compound  symmetry  case  functional  remark  result
amorphous Ge13Sb5Te82  -  -  ML-r2SCAN+rVV10  a learned potential made the glass  ΔE$_{form}$ 0.09 eV per atom
TaCo$_{6}$Zn  #225  -  ML-r2SCAN, from the Fermi surface  -  mean plasma frequency 3.98 eV
DyYO2S  P3m1  -  ML-r2SCAN  -  average electron effective mass 0.72 m0
film of crystalline TaAlN$_{2}$ on a-ZrO$_{2}$  -  -  ML-r2SCAN  a learned potential made the glass; this method failed a lab check  effective work function 3.90 eV
Ca2MoZn4  Fddd  -  ML-r2SCAN  -  E$_{form}$ -0.10 eV per atom
Li$_{2}$Sn$_{2}$Se$_{3}$  #2  -  ML-r2SCAN+rVV10  -  elastic shear modulus 13.4 GPa
interface of BaHf$_{0.5}$Ti$_{0.5}$O$_{3}$ with SrZr$_{0.25}$Ti$_{0.75}$O$_{3}$, coherently strained to (001)-oriented SrSn$_{0.75}$Ti$_{0.25}$O$_{3}$  -  -  an ML model of a dielectric-dependent hybrid+SOC  this method failed a lab check  ΔE$_{c}$ (SrZr$_{0.25}$Ti$_{0.75}$O$_{3}$ relative to BaHf$_{0.5}$Ti$_{0.5}$O$_{3}$) -0.51 eV
KNa3Cl6  P21/c  -  ML-r2SCAN+rVV10  -  average electron effective mass 7.5 m0
Na$_{6}$CdCl$_{8}$  #225  Li$_{Cd}$ defect  ML-r2SCAN with HSE06 band edges  further charges may be stable  trap level E$_{t}$ − E$_{v}$ (0/+) 0.65 eV
C$_{5}$H$_{7}$N$_{3}$  #19  -  ML-r2SCAN+rVV10  -  average electron effective mass 4.4 m0
YBO$_{2}$Se  #36  Er$_{Y}$ defect  ML-r2SCAN with HSE06 band edges  further charges may be stable; 4f levels left out  trap level E$_{t}$ − E$_{v}$ (0/+) 0.12 eV
Ni3Pt on amorphous Al2O3  -  -  ML-r2SCAN  a learned potential made the glass  work per unit area to separate the interface without relaxation 1.54 J/m2
CeRh$_{2}$O$_{5}$  #62  -  ML-r2SCANh  -  static k value 22.0
La$_{4}$Si$_{4}$Se$_{5}$N$_{6}$  #198  -  ML-HSE06  -  estimated band gap 3.54 eV
Ta$_{2}$Rh$_{3}$In  #123  -  ML-r2SCAN  -  elastic shear modulus 83 GPa
PtAs$_{2}$  #14  -  ML-r2SCAN  -  static k value 26.4
amorphous Ge$_{6}$As$_{13}$Se$_{81}$  -  -  ML-r2SCAN with HSE06's shift  a learned potential made the glass; this method failed a lab check  estimated Tauc gap 1.55 eV
GaN(0001)/TaSn$_{2}$ interface  -  -  ML-r2SCAN  -  energy per unit interface area 1.31 J/m2
amorphous Si$_{0.71}$Ti$_{0.29}$O$_{1.263}$N$_{0.491}$  -  -  ML-r2SCAN  a learned potential made the glass  DC dielectric constant 8.6
Sr4Mo5O17  P-1  -  ML-r2SCAN  -  static k value 23.0
CsHgSiTe$_{3}$  #12  -  ML-HSE06  -  estimated band gap 1.76 eV
F$\bar{4}$3m CuI(100)/P6$_{3}$/m Nb$_{3}$Se$_{4}$(10$\bar{1}$0) junction  -  -  ML-r2SCAN+rVV10  this method failed a lab check  interface separation energy 0.87 J/m2
Pnnm InS(100)/Pnma CaZrO$_{3}$(100) junction, fit 2  -  -  ML-r2SCAN+rVV10  this method failed a lab check  interface separation energy 0.73 J/m2
stack with a mixed oxide of lanthanum (50%) and tin (50%) between amorphous SiO$_{2}$ and amorphous HfO$_{2}$  -  -  ML-r2SCAN  a learned potential made the glass; this method failed a lab check; the HfO2 is largely crystalline  shift in threshold voltage -0.366 V
Rb2YBiTe4  P2/m  -  ML-HSE06  -  estimated band gap 2.06 eV
Mg2MnO2(BO3)  Pbam  -  ML-r2SCAN+U  -  elastic shear modulus 83 GPa
amorphous Ge$_{13}$Te$_{43}$S$_{44}$  -  -  ML-r2SCAN+rVV10  a learned potential made the glass  elastic modulus 17.0 GPa
ordered Cs$_{0.5}$Rb$_{0.5}$Mg$_{3}$ZnP$_{3}$  #58  -  ML-HSE06  -  high-frequency dielectric constant ε$_{∞}$ 6.69
Na$_{2}$Pa$_{2}$Ge$_{2}$PbI$_{2}$O$_{18}$  #2  -  ML-HSE06  -  static k value 19.3
ML phosphorene/graphite  -  -  ML-r2SCAN+rVV10 with HSE06 band edges  this method failed a lab check  electron barrier height 0.74 eV
PbAgPuO5  C2/c  -  ML-r2SCAN  -  hole effective mass 4.0 m0
orthorhombic ScRuSi  -  pair of Ru_Si and Si_Ru antisite defects, charge: 0  ML-r2SCAN  -  formation energy of a close antisite pair 2.22 eV